Estimates for ideal, clean interfaces

crystal, method, remark, result
Ce(111) on CoSi2(110) (fluorite structure), estimated r²SCAN+rVV10, "this method has passed no lab check, and failed one on pairs that react", work of interfacial separation per unit area 3.51 J m-2
P-4m2 AlInAs2(112) [zincblende (110)] deposited on Pnma SrZrO3(001), estimated r²SCAN+rVV10, -, interface separation energy 1.51 J m-2
F-43m GaSb(110) deposited on P63/mmc AgAlO2(10-10), estimated r²SCAN+rVV10, -, interface separation energy 0.81 J m-2
Pm-3m HoTl(110) deposited on P42/nmc ZrO2(101), estimated r²SCAN+rVV10, this method failed a lab check: work of separation, interface separation energy 1.49 J m-2
Sr(001)/ZrO2(110) (polar orthorhombic hafnia type) interface, estimated r²SCAN+rVV10, this method failed a lab check: a work of adhesion's change between two substrates, work of interfacial separation per unit area 1.21 J m-2
P63/mmc V2GaC(0001) deposited on C2/c YNbO4(010), estimated r²SCAN+rVV10, this method failed a lab check: work of separation, interface separation energy 2.02 J m-2
Pbcn V2C(010) deposited on Pm-3m TbHg(111), estimated r²SCAN+rVV10, -, interface separation energy 3.36 J m-2
Pm-3n V3Sn(100) on R-3c Al2O3(01-12), estimated r²SCAN+rVV10, this method failed a lab check: work of separation, interface separation energy 2.17 J m-2
P-3m1 PdTe2(0001) deposited on P63/mmc Mg(10-10), estimated r²SCAN+rVV10, -, interface separation energy 1.31 J m-2
Cmcm CaPtO3(011) deposited on P213 FeSi(100), estimated r²SCAN+rVV10, -, interface separation energy 3.03 J m-2
P63/mmc Co(10-10) deposited on Fm-3m La(100), estimated r²SCAN+rVV10, -, interface separation energy 3.62 J m-2
Fm-3m ThSe(100) deposited on Pm-3m ZrRh3(110), estimated r²SCAN+rVV10, -, interface separation energy 3.4 J m-2
Pm-3m LaZn(100) deposited on Pm-3m BaNbO3(100), estimated r²SCAN+rVV10, -, interface separation energy 2.4 J m-2
P6/mmm SrPd5(10-10) deposited on I4/mmm TaNi2(001), estimated r²SCAN+rVV10, -, interface separation energy 4.23 J m-2
Pm-3m RbMnF3(100) deposited on P63/mmc MoTe2(0001), estimated r²SCAN+rVV10, -, interface separation energy 0.35 J m-2
Pn-3m SiC2N4(100) on Fm-3m LuN(100), estimated r²SCAN+rVV10, -, interface separation energy 0.97 J m-2
P-3m1 Ni2In3(01-11) on Pm-3m FeCo(110), estimated r²SCAN+rVV10, -, interface separation energy 2.7 J m-2
I41md NbP(101) on Pm-3m Pd3Sn(111), estimated r²SCAN+rVV10, -, interface separation energy 2.71 J m-2
Cmcm VB(010) deposited on Fm-3m LuN(100), estimated r²SCAN+rVV10, this method failed a lab check: work of separation, interface separation energy 2.05 J m-2
Pna21 CdP2(100) deposited on Fm-3m LaN(100), estimated r²SCAN+rVV10, -, interface separation energy 1.03 J m-2
P-6m2 MoC(10-10) on P-6m2 ZrTe(10-10), estimated r²SCAN+rVV10, -, interface separation energy 0.63 J m-2
I4/mcm Pt3Ge(101) deposited on I4/mcm Mo5Ge3(110), estimated r²SCAN+rVV10, -, interface separation energy 3.84 J m-2
Pnma LaYO3(001) deposited on P-43m Cu3TaTe4(110), estimated r²SCAN+rVV10, -, interface separation energy 0.8 J m-2
Fm-3m Ni(100) deposited on Pnma SrY2O4(001), estimated r²SCAN+rVV10, this method failed a lab check: work of separation, interface separation energy 1.59 J m-2
R-3c Al2O3(11-23) deposited on R-3m BaGeF6(10-10), estimated r²SCAN+rVV10, -, interface separation energy 0.77 J m-2
Fm-3m VN(100) deposited on Cmcm CrB(111), estimated r²SCAN+rVV10, -, interface separation energy 2.09 J m-2
Be(0001)/TiO2(001) (anatase type) interface, estimated r²SCAN+rVV10, this method failed a lab check: a work of adhesion's change between two substrates, work of interfacial separation per unit area 1.31 J m-2
I4/mmm TaNi2(001) deposited on F-43m GaP(110), estimated r²SCAN+rVV10, this method failed a lab check: work of separation, interface separation energy 3.16 J m-2
P63/mmc Hf(0001) deposited on P63/mmc RhTe(10-10), estimated r²SCAN+rVV10, -, interface separation energy 3.34 J m-2
P63/mmc Pr(0001) deposited on Pnma Ca2Ge(001), estimated r²SCAN+rVV10, this method failed a lab check: work of separation, interface separation energy 1.27 J m-2
P213 CoSi(100) on P63/mmc LiO(10-12), estimated r²SCAN+rVV10, this method failed a lab check: work of separation, interface separation energy 3.19 J m-2
Pnma YF3(010) deposited on R-3c NdAlO3(10-14), estimated r²SCAN+rVV10, -, interface separation energy 1.28 J m-2